Rough figures, taken from calculations and perturbed at random.

Within the approximate r²SCAN approximation, the 3D migration energy barrier Em for Si migration by the vacancy mechanism in GaSb (F-43m, zinc-blende, on Ga's site, paired with a vacancy of Ga, charge -2) takes the value about 1.73 eV.
Estimated (0 0 1) in-plane migration barrier for diffusion of interstitial F in hexagonal lanthanum sesquioxide (charge state -1) (approximate HSE): about 1.0 eV.
Using approximate HSE, we find that the Em along [0 1 0] for diffusion of interstitial Cu in β-gallium sesquioxide (charge state +2, unpaired electrons: 1) is about 0.10 eV.
In this work, the (0 0 1) in-plane migration barrier for diffusion of interstitial Al in wurtzite gallium mononitride (charge state +1) at the approximate r²SCAN level is about 1.69 eV.
In approximate r²SCAN, the 3D migration energy barrier Em associated with Ge migration by the interstitial mechanism in MgO (Fm-3m, rock-salt, charge +2) is about 1.99 eV.
For a system consisting of diffusion of interstitial Br in anatase titanium(IV) oxide (charge state +1), the approximate HSE 3D migration energy barrier Em is about 0.91 eV.
